## Y0.39Al0.35B0.26O1.5 glass
ML-r2SCAN results
remark: a learned potential made the glass
static k value: 11.3

## Mg3MoSe3S3 (10-13) (space group P-3m1)
an ML model of the study of adsorption in HSE06+D4 (starting from r2SCAN's structures) results
HSE06+D4 adsorption energy of fluorine: -0.09 eV

## a-SiO2/a-HfO2 heterostructure with a ternary oxide interlayer of 75 cation% Rb and 25 cation% Hg
ML-r2SCAN results
remark: a learned potential made the glass; this method failed a lab check; the HfO2 is largely crystalline
threshold voltage shift ΔV_th: -1.888 V

## As9Ge34S21Sb8Se28 glass
ML-HSE06 results
remark: a learned potential made the glass
predicted band gap (tail states excluded): 1.91 eV

## Si2N2O(110) with an Ir(111) overlayer
ML-r2SCAN+rVV10 with HSE06 band edges results
barrier height Φ_Bn: 4.56 eV

## BiSb3O4(AsO4)4 (space group P1), at 300 kelvin
ML-r2SCAN results
lattice thermal conductivity without isotope scattering: 3.01 W/m-K

## TaRhAg2 (space group P4/mmm)
ML-r2SCAN results
shear modulus G: 52 GPa

## Ca3In4Si6 (10-12) (space group P-3m1)
ML-r2SCAN results
surface energy per unit area: 0.70 J m⁻²

## Tb0.9Ta0.1O1.37N0.15/4H-SiC
ML-r2SCAN with hybrid band edges results
remark: a learned potential made the glass; this method failed a lab check; 4f levels left out
conduction band offset (CBO, Tb0.9Ta0.1O1.37N0.15 relative to 4H-SiC): -0.01 eV

## a-SiO2/a-HfO2 heterostructure with a ternary oxide interlayer of 50 cation% Sr and 50 cation% Te
ML-r2SCAN results
remark: a learned potential made the glass; this method failed a lab check; the HfO2 is largely crystalline
threshold voltage shift ΔV_th: -0.909 V

## H in the Ta matrix (T = 550 K)
ML-r2SCAN results
grain-boundary segregation free energy ΔG_seg: -0.62 eV

## B62H17Ta21 glass (1.854 g/cc)
ML-r2SCAN+rVV10 results
remark: a learned potential made the glass
modulus of elasticity: 189 GPa